Within an ML model of a learned potential, amorphous silicon magnesium aluminum tantalum oxide (Si0.37Mg0.36Al0.19Ta0.08O1.585) is found to have a mass density ρm of 3.20 g/cm3.
Mg on the S site in Sr8Cu8Te3Rh8S21 [#2] was studied in ML-r2SCAN with HSE06 band edges (remark: further charges may be stable), where its (+1/0) CTL above the VBM equals 0.65 eV.
Zr-Si-Cu metallic glass (20 at.% Si and 18 at.% Cu, balance Zr) was studied in ML-DFT-r2SCAN (remark: a learned potential made the glass), where its material density equals 6.36 g/cm3.
Within an ML model of a dielectric-dependent hybrid + spin-orbit coupling, a β-AlIn0.25Ga0.75O3/β-AlIn0.5Ga0.5O3 heterostructure, pseudomorphic on β-Ga2O3(001) (remark: this method failed a lab check) is found to have a conduction band offset ΔEc (positive if lower in β-AlIn0.25Ga0.75O3) of -0.40 eV.